Output of a DFT surrogate for real and hypothetical materials (not simulated directly).

Ba3Ca6P6SeS19 (P-31m); ML-r2SCAN, without spin-orbit coupling, averaged at 300 K, over all directions; mean hole mass 3.0 mₑ
interface of In0.75Ga0.25As0.25P0.75 with InxGa1−xP (x = 0.6875), pseudomorphic on In0.75Al0.25As(001); ML-HSE06 + spin-orbit coupling (remark: this method failed a lab check); hole barrier from the first layer into the second 0.0 eV
CaIn2S4 (Cmcm), interstitial S, in the growth that favours it most; ML-r2SCAN+rVV10 with HSE06 band edges (remark: further charges may be stable); formation energy with Fermi level in mid gap 1.1 eV
CaMnB6TeS (I4/mmm); ML-r²SCAN; bulk modulus 74 GPa
Cr(110)/rock salt-type KBr(110) interface; ML-r2SCAN+rVV10 (remark: this method failed a lab check); work of separation 0.6 J/m²
amorphous Si21.8P6.7Ca3.4Bi1.7O66.4; ML-r2SCAN with HSE06's shift (remark: a learned potential made the glass; this method failed a lab check); predicted Tauc gap 5.9 eV
NbRh5 (P1), (001) surface; ML-r2SCAN+rVV10; surface energy 2.8 J/m2
Zr5Pt2In4 (Pbam); ML-r²SCAN; plasma frequency 2.7 eV
MgAl2SiAs4 (I-42m); ML-r2SCAN+rVV10; mean electron effective mass 0.3 m_e
Pu3Mg8AlPd2Au10 (C2/m); ML-r²SCAN; plasma frequency 2.8 eV
MgCd3Ag6Sn3Te3S10 (Pna21); ML-r2SCAN+rVV10; bulk modulus 51 GPa
Ba4CaSe5 (R-3m), (11-20) face, from the bulk band edges; ML-r2SCAN+rVV10; ionization energy 4.6 eV
rhombohedral AgTaO3 (R3c), Ag_i; ML-HSE (remark: further charges may be stable); transition level above valence band (+1/0) 3.3 eV
CdMg electrode on amorphous ZrO2; ML-r²SCAN (remark: a learned potential made the glass); unrelaxed work of separation 1.7 J/m²
MnIn2AlO6 (P-6m2); ML-r²SCAN; static dielectric constant 15
CdAl4As4Se (Cm); ML-r²SCAN; electronic permittivity by r2SCAN 7.9
Y12Mn5C15 (P-62m); ML-r²SCAN; predicted band gap 0.0 eV
ScSnO3 (P-31m), (0001) face; ML-r2SCAN+rVV10; ionization energy 5.2 eV
amorphous Si–B–O–N (33.95 at.% Si, 0.69 at.% B, 58.16 at.% O and 7.19 at.% N); ML-r2SCAN+rVV10 (remark: a learned potential made the glass); density 2.3 g/cm³
6H-SiC(0001)–Ti5Ge3 interface; ML-r²SCAN; interface energy 2.0 J/m²
Si(111)–Ni interface, with segregated Ge; ML-r²SCAN; interface energy -1.3 J/m²
Fd-3m La2Sn2O7(100)/Pnna SnWO4(010), coincidence cell 2; ML-r2SCAN+rVV10 (remark: this method failed a lab check); work of separation 1.5 J/m²
Pb(111)/wurtzite-type ZnO(11−20) interface; ML-r2SCAN+rVV10 with HSE06 band edges; electron barrier -0.1 eV
SrCa2S3 (P-3m1), S_i; ML-r2SCAN+rVV10 with HSE06 band edges (remark: further charges may be stable); transition level above valence band (+1/0) 0.4 eV